Machine-learning estimates, not calculations

film of Mg(0001) on B-terminated YB₂(0001) by ML-predicted r2SCAN+rVV10 (remark: this method has passed no lab check, and failed one on pairs that react) -> ideal work of separation (W_sep) 4.2 J/m2
Cmcm CrB(010) on C2/m Ga2O3(100) by ML-predicted r2SCAN+rVV10 (remark: this method failed a lab check: work of separation) -> separation work 2.7 J/m2
LuTaO₄(010) on a SrWO₄(112) substrate by ML-predicted r2SCAN+rVV10 -> separation work 1.1 J/m2
Ta₂B(101) on a trigonal Si₃N₄(101̄0) substrate by ML-predicted r2SCAN+rVV10 (remark: this method failed a lab check: work of separation) -> separation work 3.9 J/m2
MgB₂(0001) on a Fe₄N(111) substrate by ML-predicted r2SCAN+rVV10 -> separation work 5.9 J/m2
I4/mmm Pt2Si(101) on P63/mmc Tm(0001) by ML-predicted r2SCAN+rVV10 -> separation work 4.1 J/m2
TiTc(110) on a LaYO₃(001) substrate by ML-predicted r2SCAN+rVV10 (remark: this method failed a lab check: work of separation) -> separation work 2 J/m2
ZrRh₃(100) on an In(110) substrate by ML-predicted r2SCAN+rVV10 -> separation work 3.5 J/m2
P4/nmm Ta2Se(001) on Fm-3m CaSe(100) by ML-predicted r2SCAN+rVV10 (remark: this method failed a lab check: work of separation) -> separation work 0.4 J/m2
BaZnO₂(011̄2) on a MgO(100) substrate by ML-predicted r2SCAN+rVV10 -> separation work 0.9 J/m2
MgAg(100) on an In(101) substrate by ML-predicted r2SCAN+rVV10 -> separation work 1.5 J/m2
Im-3m Ta(110) on P63/mmc MnTe(10-12) by ML-predicted r2SCAN+rVV10 (remark: this method failed a lab check: work of separation) -> separation work 2.1 J/m2
Ba₃SnO(100) on a KLaO₂(101̄4) substrate by ML-predicted r2SCAN+rVV10 (remark: this method failed a lab check: work of separation) -> separation work 0.9 J/m2
orthorhombic SrZrO₃(010) on a PbF₂(110) substrate by ML-predicted r2SCAN+rVV10 -> separation work 1 J/m2
Pt(001) on TiN(001) (rock salt structure) by ML-predicted r2SCAN+rVV10 (remark: this method has passed no lab check, and failed one on pairs that react) -> ideal work of separation (W_sep) 3.1 J/m2
LaBi(100) on a MgTe₂(100) substrate by ML-predicted r2SCAN+rVV10 (remark: this method failed a lab check: work of separation) -> separation work 0.6 J/m2